Output of a DFT surrogate for possibly hypothetical materials (not simulated directly)

Task: estimate the ML-HSE06 + spin-orbit coupling result for InGaAs (In content 31.25%)/In0.1875Ga0.8125As0.375Sb0.625 on In0.25Ga0.75As(001) (remark: this method failed a lab check).
Answer: valence band discontinuity ΔEv (positive if higher in In0.3125Ga0.6875As) -0.7 eV